Machine-learning estimates for known or invented materials

AgBi(SO4)2 (space group C2/m), evaluated at temperature T = 300 K / ML-DFT (r2SCAN) / lattice thermal conductivity 0.84 W/(m K)
YAgTeS (space group P-1), at 300 K / ML-r2SCAN+rVV10 / lattice thermal conductivity 0.95 W/(m K)
GaRhSnO6 (space group P42nm), evaluated at temperature T = 300 K / ML-r2SCAN+U / lattice thermal conductivity 16.3 W/(m K)
La6TeO12 (space group R-3), evaluated at temperature T = 300 K / ML-DFT (r2SCAN) / lattice thermal conductivity 4.7 W/(m K)
Sr3MgO4 (space group Cmmm), at 300 K / ML-DFT (r2SCAN) / lattice thermal conductivity 2.60 W/(m K)
C30H38N4O6S2 (space group P-1), evaluated at temperature T = 300 K / ML-DFT (r2SCAN) / lattice thermal conductivity 1.94 W/(m K)
CuPdF4 (space group I41/a), evaluated at temperature T = 300 K / ML-DFT (r2SCAN) / lattice thermal conductivity 3.56 W/(m K)
Cu2Be13Te14 (space group Cm), evaluated at temperature T = 300 K / ML-r2SCAN+rVV10 / lattice thermal conductivity 11.1 W/(m K)
GeZr2O6 (space group Cc), evaluated at temperature T = 300 K / ML-DFT (r2SCAN) / lattice thermal conductivity 4.1 W/(m K)
Mg2In2Te2Se3 (space group F-43m), at 300 K / ML-DFT (r2SCAN) / lattice thermal conductivity 3.51 W/(m K)
VAsO4 (space group P21), at 300 K / ML-r2SCAN+U / lattice thermal conductivity 4.3 W/(m K)
Sc2BiRhO6 (space group Pnma), evaluated at temperature T = 300 K / ML-r2SCAN+U / lattice thermal conductivity 4.7 W/(m K)
Cu2BeGeS4 (space group I-42m), evaluated at temperature T = 300 K / ML-DFT (r2SCAN) / lattice thermal conductivity 9.4 W/(m K)
NdFeO3 (space group Pnma), evaluated at temperature T = 300 K / ML-r2SCAN+U / lattice thermal conductivity 6.1 W/(m K)
Y3BS6 (space group Cmc21), evaluated at temperature T = 300 K / ML-DFT (r2SCAN) / lattice thermal conductivity 3.21 W/(m K)
Ca4SbNSe (space group Cmcm), evaluated at temperature T = 300 K / ML-r2SCAN+rVV10 / lattice thermal conductivity 3.41 W/(m K)